Machine-learning estimates for known or invented materials.

Pr2Pd2Cd(301) [P4/mbm] / ML-r²SCAN / surface energy: 1.05 J/m2
Gd15Cu16PO48(010) [Cm] / ML-r²SCAN / surface energy: 1.39 J/m2
Y3Hf5N8(10-11) [R-3m] / ML-r²SCAN / surface energy: 2.13 J/m2
Mo5Sb4 [I4/m], (100) surface / ML-r²SCAN / surface energy: 0.80 J/m2